Estimated by a model fitted to DFT

formula & symmetry & case & functional & remark & result \\
\hline
diamond cubic Si & - & Sc substituting for Si next to interstitial Cr & ML-estimated HSE06 & shallow levels aren't counted & CBM-referenced depth of ε(+1/0) 0.74 eV \\
rutile SnO2 & - & Al_Sn-Ge_Sn complex & ML-estimated HSE06 & shallow levels aren't counted & ε(+1/0) referenced to the valence band edge 0.45 eV \\
zinc-blende InP & - & +3 state of Sc_int & ML-predicted HSE06 & - & migration barrier 1.73 eV \\
Sc2O3 & - & substitutional Cl on the O sublattice diffusing with a O vacancy, q = +1, bixbyite & ML-r2SCAN & - & migration barrier 3.57 eV \\
sphalerite-type CdTe & - & nearest-neighbour pair of a vacant Cd site and an extra N atom between lattice sites & surrogate HSE06 & shallow levels aren't counted & energy of the +1/0 transition below the conduction band bottom 1.25 eV \\
hexagonal La2O3 & P-3m1 & substitutional Si on the O sublattice beside Sc substituting for La & ML-HSE06 & - & charge-neutral pair binding energy 0.99 eV \\
α-Ge & - & F_Ge-Sb_Ge complex & ML-HSE06 & - & defect-pair binding energy for F_Ge(+1) + Sb_Ge(+1) → F_Ge–Sb_Ge(+2) 0.75 eV \\
h-BN & P63/mmc & Si replacing a B atom next to a Li_i interstitial & estimated HSE06 & shallow levels aren't counted & location of ε(+1/0) above the valence band edge 2.53 eV \\
ZnS & F-43m & interstitial Co diffusion, zinc-blende, charge +3 & ML-predicted HSE06 & - & activation energy for migration 1.05 eV \\
4H-SiC & - & silver substituting for carbon paired with chlorine on the silicon site & estimated HSE06 & shallow levels aren't counted & E(+2/+1) − E_VBM 0.96 eV \\
rutile GeO2 & P42/mnm & In on Ge's site next to interstitial Cu & estimated HSE06 & - & E_B (neutral) 4 eV \\
β-Si3N4 & P63/m & nearest-neighbour configuration of Ag substituting for Si and Ti substituting for Si & surrogate HSE06 & - & charge-conserving binding energy for Ag_Si(-3) + Ti_Si(0) → Ag_Si–Ti_Si(-3) 0.41 eV \\
diamond & - & first-neighbour pair formed by the Co interstitial and substitutional S on the C site & ML-predicted HSE06 & shallow levels aren't counted & +2/+1 level, VBM-referenced 1.52 eV \\
zinc-blende GaAs & F-43m & Ca occupying one Ga site and substitutional C on the As site side by side & surrogate HSE06 & - & fixed-charge binding energy (q = -2) -0.04 eV \\
cubic BAs & F-43m & Y_B-Na_i complex & ML-predicted HSE06 & - & energy gain upon Y_B(0) + Na_i(+1) → Y_B–Na_i(+1) 0.38 eV \\
wurtzite AlN & - & Zn_Al substitution paired with an O interstitial & estimated HSE06 & - & complex binding energy, Zn_Al(-1) + O_i(-2) → Zn_Al–O_i(-3) -0.91 eV \\
β-Ga2O3 & - & nearest-neighbor pair of a W atom occupying a Ga site and substitutional Al on the Ga sublattice & surrogate HSE06 & shallow levels aren't counted & transition level above valence band (+1/0) 3.54 eV \\
zinc-blende SiGe & F-43m & Au at a Ge site paired with interstitial H, an ordered alloy & ML-HSE06 & - & equilibrium binding energy at mid-gap 0.95 eV \\
fluorite CeO2 & - & one As atom in place of a host Ce atom and the Zn-on-Ce substitution side by side & surrogate HSE06 & shallow levels aren't counted & ε(-3/-5) above the valence band maximum 3.52 eV \\
hexagonal GaN & - & Hf_Ga-V_Ga pair & ML-estimated HSE06 & - & neutral-state association energy 2.82 eV \\
orthorhombic Si2N2O & - & Y at a site normally held by Si and Ta substituting for Si on neighbouring sites & ML-estimated HSE06 & - & binding energy (Fermi level at mid-gap) 1.03 eV \\
AlAs & - & diffusing Zr interstitials carrying total charge 0, zinc-blende & ML-r2SCAN & - & hopping barrier for long-range diffusion 1.81 eV \\
Hf0.5Zr0.5O2 in hafnia's polar orthorhombic form, with Hf and Zr in alternate (001) planes & - & C_Hf-Sr_Hf pair & estimated HSE06 & shallow levels aren't counted & position of the -2/-4 level above the VBM 4.73 eV \\
monoclinic HfO2 & - & Ba_Hf-Ni_i complex & ML-estimated HSE06 & - & binding energy for Ba_Hf(-2) + Ni_i(+2) → Ba_Hf–Ni_i(0) 1.47 eV \\